# ML estimates (not simulated directly)

Q: What does ML-DFT-HSE06 give for Ba2Sr(PO4)2 [R-3m]?
A: The electronic dielectric constant is 3.0.

Q: What does ML-r2SCAN+rVV10 give for Ca4Cd4Sb2Se5Te [#4]?
A: The bulk modulus is 47 GPa.

Q: What does ML-DFT-r2SCAN give for the (010) surface of Tl4CuAlSe4 [I222]?
A: The ionization energy is 4.3 eV.

Task: estimate the ML-DFT-r2SCAN result for La2MgO12Ru2Sr4 [#25].
Answer: bulk modulus 136 GPa